non-crystalline aluminum hafnium lanthanum titanium oxide (Hf/(Al+Hf+La+Ti) = 0.19, La/(Al+Hf+La+Ti) = 0.15, Ti/(Al+Hf+La+Ti) = 0.1); ML-r²SCAN+rVV10 (remark: a learned potential made the glass); density 5.23 g/cm³